Neural-network predictions for materials that may not exist.

[ML-r2SCAN meta-GGA] Sr₄Ni₂Zn₃ intermetallic (C2/m, #12): resistivity times mean free path = 24.1 ×10⁻¹⁶ Ω m²
[ML-r2SCAN meta-GGA] Na4MgCdGe2O8 (Pmn21): vibrational free energy (50 K) = 62.4 meV/atom